Neural-network predictions for real and hypothetical materials (not first-principles results)

* amorphous Ni93Al7 oxide: ML-r2SCAN with HSE06's shift (remark: a learned potential made the glass; this method failed a lab check) estimated Tauc gap 3.9 eV
* BiTaO4 [P-1], at 300 K: ML-DFT-r2SCAN isotopically pure lattice thermal conductivity 1.9 W/(m K)
* triclinic CrMgMn2O6 [No. 1]: ML-r2SCAN+U and HSE06 electronic permittivity 5.7
* (111) monoclinic ScZn2SrN4 surface [No. 10]: ML-DFT-r2SCAN surface energy 0.6 J/m²
* NaSr2GdYAsS4 [P-1]: ML-DFT-r2SCAN mean lattice thermal conductivity with one isotope of each element at 300 K by the Boltzmann equation in r2SCAN 4 W/(m K)
* (131) monoclinic Mg6Se5S surface [No. 12]: ML-DFT-r2SCAN ionization energy 5.5 eV
* monoclinic TiFeN2 [No. 7]: ML-DFT-r2SCAN bulk modulus 208 GPa
* Ti3ScN4 [Pm-3m], N migration by the vacancy mechanism, path: the easiest: ML-r2SCAN on a learned potential's paths migration barrier 3.5 eV
* cubic P2S [No. 224]: ML-r2SCAN+rVV10 hole mass 0.9 m_e
* hexagonal Zr [No. 194], dilute Te impurity: ML-DFT-r2SCAN heat of solution from its element -1.1 eV
* C8H15N5O8 [P-1]: ML-r2SCAN+rVV10 electron effective mass 10 electron masses
* crystalline W3Cu deposited on amorphous HfO2, with 7 O/nm² at the interface: ML-DFT-r2SCAN (remark: a learned potential made the glass; this method failed a lab check) effective work function 4.6 eV
* trigonal In6MgSiAs2Se9 [No. 156]: ML-r2SCAN+rVV10 (remark: without LO-TO splitting) highest zone-center phonon 449 cm⁻¹
* triclinic V2Pd2CrO8 [No. 1]: ML-r2SCAN+U, with PBEsol+U's ε∞ static dielectric constant 21
* trigonal Al3Pt2 [No. 164]: ML-DFT-r2SCAN estimated band gap 0.0 eV
* K2RuCl6 [C2/m]: ML-r2SCAN+rVV10 electron effective mass 12 electron masses